a-Ta23.5Al5.9Sr1.5O69.1
functional: ML-r²SCAN+rVV10
remark: a learned potential made the glass
elastic modulus: 91 GPa

AgCoTe2 in C2/m
functional: ML-r²SCAN+rVV10
predicted band gap: 0.0 eV

vanadium ditelluride/1L molybdenum diselenide
functional: ML-r²SCAN+rVV10 with HSE06 band edges
remark: this method failed a lab check
electron barrier height: 1.0 eV

BiSrRbTeO6 in Pc
functional: ML-DFT-r2SCAN
modulus of rigidity: 52 GPa

As4TeSe5 in Cm
functional: ML-DFT-HSE06
predicted band gap: 1.0 eV

Ga2AuAsTe2 in I-4m2
functional: ML-r²SCAN+rVV10
average linear thermal expansion coefficient at room temperature: 7 ppm/°C

Mg24C9N4 in P-3m1
functional: ML-DFT-HSE06
predicted band gap: 1.1 eV

Li2Tl2Tc2O9 in C2/m
functional: ML-DFT-r2SCAN
modulus of rigidity: 9 GPa